Estimates, from a fitted model

# ML-estimated thermal conductivity [W/(m K)]; ML-estimated enthalpy of formation from the elements [eV/atom]; ML-estimated atomic volume [Å³]
SrMgSb₂ (space group I4/mmm, no. 139): 1.59 -0.80 30.2
RbPb₁.₄Ba₀.₆I₅: 0.275 -1.2 43.2
CuS₃F: 1.62 -0.49 18.74
LiAlSi3O8: 3.04 -3.2 12.48
SrYAgTe₃: 0.92 -1.4 30.4
Sr₁₀V₆SO₂₄: 1.75 -3.0 13.97
Ga₈SIr₂: 2.73 -0.42 17.64
TiSb₃: 7.0 -0.36 23.3
BaIn₂Te₄: 0.75 -0.9 37.3
MgAgBi (space group P6₃/mmc, no. 194): 11.1 -0.17 23.8
Ca₅Ga₂Sb₆: 1.38 -0.9 28.9
CsNi₂I₅: 0.77 -0.65 35.2
PrAgP₂: 13.3 -0.9 20.2
Li₂CeP₂: 4.17 -1.2 19.52
Sr₆Ni₁₆As₇: 15.0 -0.61 17.18
P₀.₉₉As₀.₀₁: 20.8 -0.03 19.79